Surrogate-model predictions

| compound | symmetry | case | theory | remark | result |
|---|---|---|---|---|---|
| fluorite CaF2 | - | Si(Ca)-Y(Ca) | ML-HSE | shallow levels aren't counted | (+1/−1) transition level above the valence band 7.99 eV |
| ordered Hf0.5Zr0.5O2 | No. 7 | Y(Hf)-V(Hf), modeled as an ordered alloy | surrogate HSE | - | binding energy of the complex (energy released on pairing) for Y(Hf)′ + V(Hf)′′′′ ⇌ (Y(Hf)-V(Hf))′′′′′ -0.45 eV |
| HfO2 | No. 29 | Co(i)-Na(i) | ML-estimated HSE | - | binding energy of the complex (energy released on pairing) for Co(i)′ + Na(i)^{•} ⇌ (Co(i)-Na(i))^{×} 0.45 eV |
| rutile SnO2 | P42/mnm | Br on O's site next to Na on Sn's site | surrogate HSE | - | binding energy of the complex (energy released on pairing) for Br(O)^{•} + Na(Sn)′ ⇌ (Br(O)-Na(Sn))^{×} 2.57 eV |
| zinc-blende ZnTe | - | interstitial iron (Fe(i)) diffusion, singly positive | surrogate r²SCAN | - | migration barrier 0.4 eV |
| 2H-AlN | - | Mg(Al)-Sc(Al) | ML-predicted HSE | shallow levels aren't counted | (0/−1) acceptor level above the valence band 0.72 eV |
| beta-Ga2O3 | No. 12 | Li(i)-N(i) | estimated HSE | - | binding energy of the complex (energy released on pairing) for Li(i)^{•} + N(i)^{×} ⇌ (Li(i)-N(i))^{•} 0.26 eV |
| α-Al2O3 | R-3c | Si on Al's site next to interstitial Ni | ML-predicted HSE | shallow levels aren't counted | (+2/+1) double donor level above the valence band 3.75 eV |
| rhombohedral perovskite LaAlO3 | - | S(O)-Y(Al) | ML-HSE | - | binding energy of the complex (energy released on pairing) for E_F at the VBM 0.4 eV |
| SiC | P63mc | Fe migration by the interstitial mechanism, 4H, charge +1 | surrogate r²SCAN | - | migration barrier 2.2 eV |
| C | No. 227 | Pd(C)-H(i) | surrogate HSE | shallow levels aren't counted | (−1/−2) double acceptor level above the valence band 5.29 eV |
| cubic GaP | - | O(P)-Si(P) | estimated HSE | shallow levels aren't counted | (0/−2) transition level above the valence band 1.72 eV |
| zinc-blende BN | - | F(i)-H(i) | estimated HSE | - | binding energy of the complex (energy released on pairing) for E_F at midgap 2.37 eV |
| wurtzite GaN | P63mc | Te on N's site next to interstitial O | surrogate HSE | shallow levels aren't counted | (+1/−1) transition level above the valence band 1.99 eV |
| zinc-blende Si0.5Ge0.5 | No. 216 | Al(Si)-P(Ge), modeled as an ordered alloy | surrogate HSE | - | binding energy of the complex (energy released on pairing) for Al(Si)′ + P(Ge)^{•} ⇌ (Al(Si)-P(Ge))^{×} 0.73 eV |
| rutile GeO2 | P42/mnm | O on Ge's site next to Zr on Ge's site | ML-HSE | - | binding energy of the complex (energy released on pairing) for E_F at the CBM 1.11 eV |
| InP | F-43m | Al migration by the interstitial mechanism, zinc-blende, charge +1 | estimated r²SCAN | - | migration barrier 1.28 eV |
| anatase TiO2 | - | Hf(Ti)-Cu(i) | surrogate HSE | - | binding energy of the complex (energy released on pairing) for Hf(Ti)^{×} + Cu(i)^{••} ⇌ (Hf(Ti)-Cu(i))^{••} -0.06 eV |
| InGaZnO4 | No. 10 | Fe(Ga)-Sn(Zn), modeled as an ordered alloy | ML-estimated HSE | - | binding energy of the complex (energy released on pairing) for Fe(Ga)^{×} + Sn(Zn)^{••} ⇌ (Fe(Ga)-Sn(Zn))^{••} 0.04 eV |
| Ru | P63/mmc | Li migration by the vacancy mechanism, hcp, on Ru's site, paired with a vacancy of Ru | ML-r²SCAN | - | migration barrier 1.91 eV |
| monoclinic ZrO2 | No. 14 | C(Zr)-Mg(Zr) | ML-HSE | shallow levels aren't counted | (−2/−4) transition level above the valence band 4.49 eV |
| wurtzite ZnO | - | Cr(i)-H(i) | ML-predicted HSE | shallow levels aren't counted | (+2/+1) double donor level above the valence band 1.65 eV |
| Si2N2O | Cmc21 | C on N's site next to Y on Si's site | ML-HSE | shallow levels aren't counted | (+3/+2) triple donor level above the valence band 0.19 eV |
| bulk 2H-WS2 | - | interstitial bromine (Br(i)) diffusion, singly positive | ML-predicted r²SCAN | - | migration barrier 0.71 eV |